Machine-learning estimates, not calculations

Calculations on zirconium replacing a hafnium atom beside phosphorus on the oxygen site in monoclinic HfO2 (P21/c) with ML-estimated HSE06 yield a binding energy associated with P_O(-1) + Zr_Hf(0) → P_O–Zr_Hf(-1) of 0.07 eV.

Calculations on As on In's site next to Nb on In's site in cubic In2O3 with ML-predicted HSE06 yield an energy released by the reaction As_In(+2) + Nb_In(+2) → As_In–Nb_In(+4) of -0.86 eV.

With ML-predicted HSE06, we obtain for a Sr atom occupying an In site paired with interstitial H in InGaZnO4 (P2/m) (an ordered alloy) a binding energy in the neutral charge state of 3.19 eV.

With ML-predicted HSE06, we obtain for a defect pair of a H interstitial and a vanadium interstitial in ZB GaAs a binding energy of the complex ((H_i–vanadium_i)⁺² from H_i⁺¹ + vanadium_i⁺¹, > 0 is attractive) of 0.22 eV.

With ML-estimated HSE06, we obtain for the nearest-neighbour pair of the F-on-C substitution and an extra Ni atom between lattice sites in 4H-SiC a binding energy (positive if they attract) (F_C(+1) + Ni_i(0) → F_C–Ni_i(+1)) of 1.21 eV.

Calculations on the Re_Hf-Cu_i pair in Hf0.5Zr0.5O2 in hafnia's polar orthorhombic form, with Hf and Zr in alternate (001) planes with ML-predicted HSE06 yield a pair binding energy (Re_Hf(0) + Cu_i(+1) → Re_Hf–Cu_i(+1)) of 0.47 eV.

Calculations on the nearest-neighbour configuration of the Ga-on-Al substitution and Sb substituting for Al in wurtzite AlN (P63mc) with surrogate HSE06 yield a reaction energy gain for Ga_Al(0) + Sb_Al(0) → Ga_Al–Sb_Al(0) of 0.06 eV.

With ML-predicted HSE06, we obtain for the Nb-on-Si substitution with one Ga atom in place of a host Si atom as its nearest neighbour in alpha-quartz SiO2 (P3221) a reaction energy gain for Ga_Si(0) + Nb_Si(+1) → Ga_Si–Nb_Si(+1) of 0.4 eV.

Calculations on La on Ga's site next to interstitial F in beta-Ga2O3 with estimated HSE06 yield a complex binding energy for total charge 0 of 0.68 eV.

Calculations on the O-on-C substitution immediately neighbouring the Cd-on-C substitution in C (Fd-3m) with ML-estimated HSE06 yield a binding energy of the pair in charge state -1 of 5.58 eV.

Calculations on the Ni_Hf-P_Si complex in hafnon, HfSiO4 with ML-estimated HSE06 yield a charge-conserving binding energy for Ni_Hf(-3) + P_Si(-1) → Ni_Hf–P_Si(-4) of 0.04 eV.

Calculations on the Sr-on-Cd substitution with the W-on-Cd substitution as its nearest neighbour in zinc-blende CdTe with ML-estimated HSE06 yield a complex binding energy for total charge +1 of 0.12 eV.

Calculations on C on O's site next to Mn on Zr's site in monoclinic ZrO2 with ML-predicted HSE06 yield a binding energy (positive if they attract) (between neutral defects) of 3.34 eV.

Calculations on a chlorine atom at an interstitial site beside niobium at a titanium site in rutile TiO2 with ML-HSE06 yield a pair binding energy at total charge +1 of 0.04 eV.

With surrogate HSE06, we obtain for a C_O substitution next to substitutional Na on the Ge sublattice in alpha-quartz GeO2 (P3121) a pair binding energy at total charge +3 of 6.99 eV.

With surrogate HSE06, we obtain for B on Y's site next to interstitial Fe in bixbyite Y2O3 a binding energy (Fermi level at the conduction band's bottom) of 1.33 eV.

Calculations on the Na_Ge-O_i pair in diamond-cubic Ge (Fd-3m) with ML-predicted HSE06 yield a defect-pair binding energy for Na_Ge(-1) + O_i(0) → Na_Ge–O_i(-1) of 1.03 eV.

Calculations on S substituting for N paired with interstitial Li at nearest-neighbour distance in wurtzite GaN with ML-predicted HSE06 yield a binding energy with the Fermi level at the valence band's top of -0.42 eV.

Calculations on bromine at a selenium site next to substitutional molybdenum on the tungsten sublattice in 2H-WSe2 with ML-predicted HSE06 yield a binding energy (positive if they attract) (Fermi level at the conduction band's bottom) of -0.04 eV.

With ML-estimated HSE06, we obtain for a complex of silicon at an aluminum site and a nitrogen interstitial in B3 AlAs a binding energy (positive if they attract) (Fermi level at mid-gap) of 0.9 eV.

Calculations on the N interstitial immediately neighbouring one F atom in an interstitial position in diamond cubic Si with ML-estimated HSE06 yield a fixed-charge binding energy for F_i(+1) + N_i(-1) → F_i–N_i(0) of 2.15 eV.

With ML-estimated HSE06, we obtain for the first-neighbour pair formed by interstitial Mn and the O_i defect in α-Al2O3 a binding energy with the Fermi level at the valence band's top of -0.95 eV.

Calculations on substitutional iron on the aluminum sublattice paired with gallium in place of one oxygen atom in rhombohedral LaAlO3 with ML-predicted HSE06 yield a pair binding energy at total charge +1 of 0.96 eV.

Calculations on the C_B-Li_B pair in cubic BN with estimated HSE06 yield a charge-neutral pair binding energy of 5.66 eV.